Machine-learning estimates for possibly hypothetical materials (not calculations)

We ran ML-HSE06 on CuZn2GaS4 (Cm) and found that its estimated band gap is 1.57 eV.